SrCaS2O8 [I-4m2] was studied in ML-r2SCAN, where its estimated hydrostatic deformation potential of the gap (dE_g/dlnV) equals -4.85 eV.
Within ML-r2SCAN, Mn6VCa [P4/mmm] is found to have a lowest principal unscreened plasma frequency of 2.31 eV.